Machine-learning estimates, not calculations

Calculations on the nearest-neighbour configuration of one C atom in place of a host Ga atom and In occupying one Ga site in β-Ga2O3 with estimated HSE06 yield a charge-neutral pair binding energy of 0.21 eV.
With ML-estimated HSE06, we obtain for Sn on C's site next to Ti on Si's site in 4H-SiC (P63mc) an energy lowering upon pairing, Sn_C(+2) + Ti_Si(0) → Sn_C–Ti_Si(+2) of 0.91 eV.
With ML-predicted HSE06, we obtain for a complex of copper at a gallium site and molybdenum at a gallium site in wurtzite GaN (P63mc) an equilibrium binding energy at the valence band's top of 0.79 eV.
With ML-HSE06, we obtain for the Al_La-Si_La pair in hexagonal La2O3 a neutral binding energy of 0.21 eV.
With ML-HSE06, we obtain for the 1NN complex of Ca at a site normally held by Ga with Al at a site normally held by Ga in zinc-blende GaAs (F-43m) a fixed-charge binding energy (q = -1) of 0.01 eV.
With ML-estimated HSE06, we obtain for Co at an interstitial site and one Mn atom in an interstitial position side by side in monoclinic HfO2 a reaction energy gain for Co_i(+2) + Mn_i(+1) → Co_i–Mn_i(+3) of -0.07 eV.
Calculations on a single As atom replacing Si adjacent to Sc on the Si sublattice in silicon with surrogate HSE06 yield an association energy for As_Si(+1) + Sc_Si(-1) → As_Si–Sc_Si(0) of 0.96 eV.
With ML-HSE06, we obtain for a F interstitial beside a N_O substitution in α-Al2O3 (R-3c) a reaction energy gain for N_O(-1) + F_i(-1) → N_O–F_i(-2) of -0.35 eV.
Calculations on the 1NN complex of a single Co interstitial with Re substituting for W in 2H-WSe2 with ML-estimated HSE06 yield a fixed-charge binding energy (q = 0) of 0.5 eV.
With ML-predicted HSE06, we obtain for the Cu_i defect in the first coordination shell of W on the Hf sublattice in HfZrO4 (Pc) (an ordered alloy) a binding energy (attraction positive) for W_Hf(-3) + Cu_i(-1) → W_Hf–Cu_i(-4) of 0.7 eV.
Calculations on the first-neighbour pair formed by substitutional Re on the Mo site and one Co atom in an interstitial position in 2H-MoS2 with ML-predicted HSE06 yield a pair binding energy for a Fermi level at the valence band's top of -0.54 eV.
With ML-estimated HSE06, we obtain for the Na_Al-Nb_Al pair in wurtzite AlN a binding energy (positive if they attract) (Na_Al(-1) + Nb_Al(+2) → Na_Al–Nb_Al(+1)) of 1.48 eV.